Estimates for ideal, clean interfaces

[ML-r²SCAN+rVV10] orthorhombic Nb5B6(010)/tetragonal Fe2B(001): work of separation = 4.58 J/m²
[ML-r²SCAN+rVV10] hexagonal LaGa2(10-12)/cubic Mo(100): work of separation = 3.78 J/m²
[ML-r²SCAN+rVV10] orthorhombic Cr3C(010)/tetragonal Ti2N(111): work of separation = 4.94 J/m²
[ML-r²SCAN+rVV10] cubic Nb3Au(100)/orthorhombic AlGaN2(100) [wurtzite (11-20)] (remark: this method failed a lab check: work of separation): work of separation = 3.38 J/m²